Output of a DFT surrogate for possibly hypothetical materials:

When the trigonal BeF2(10-11)/trigonal Sb2Te(0001) interface is calculated with ML-r²SCAN+rVV10 (remark: this method failed a lab check), the interfacial work of separation is 0.23 J/m2.

When monoclinic MgP2 [C2/c, #15] is calculated with ML-r²SCAN (remark: without LO-TO splitting), the highest Γ-point phonon frequency is 466 cm^-1.